ML estimates for materials that may not exist.

Within ML-DFT-HSE06, Mn6Cr2In2Ge3O16 in C2/c is found to have an electronic permittivity of 4.03.

Within ML-HSE06, on the structure from r²SCAN+U, cobalt blue (CoAl2O4) is found to have an electronic permittivity of 3.28.

Within ML-DFT-r2SCAN, RbCeHgO3 in Cmmm is found to have an electronic permittivity by r2SCAN of 4.28.

NaGdZn6Ni12O32 in Cm was studied in ML-DFT-HSE06, where its electronic permittivity equals 6.52.

Within ML-DFT-HSE06, Cs2YIn3Te4S2 in C2/m is found to have an electronic permittivity of 5.94.

Zn2In2Hg2AsPSe4 in Cc was studied in ML-DFT-r2SCAN, where its electronic permittivity by r2SCAN equals 9.9.

Within ML-PBEsol+U, on the structure from r²SCAN+rVV10, KLiCdTe2 in I-4m2 is found to have an electronic permittivity of 6.01.

KP in P2_12_12_1 was studied in ML-DFT-r2SCAN, where its electronic permittivity by r2SCAN equals 5.65.